Properties predicted by machine learning for possibly hypothetical materials (not simulated directly).

an ML model of a dielectric-dependent hybrid + spin-orbit coupling run on BiLuO3/CaxPb1−xSnO3 (x = 0.5) interface, coherently strained to (001)-oriented SrHfO3 (remark: this method failed a lab check) finished: ΔE_c (second layer relative to the first layer) = -0.84 eV
ML-r²SCAN+rVV10 run on monolayer α-In2Se3 (tetrahedral In down) on Co(10-10) finished: unrelaxed work of separation W_sep = 3.02 J m⁻²
ML-r2SCAN run on monoclinic CsAl6In2AgS13 (Cc) finished: κ_L (avg., isotopically pure, 300 K, r2SCAN-BTE) = 0.79 W m⁻¹ K⁻¹
ML-HSE06 + spin-orbit coupling run on ZnxCd1−xSe (x = 0.5)/AlAs1−xSbx (x = 0.6875) interface, coherently strained to (001)-oriented InP (remark: this method failed a lab check) finished: ΔE_v (first layer relative to the second layer) = -1.18 eV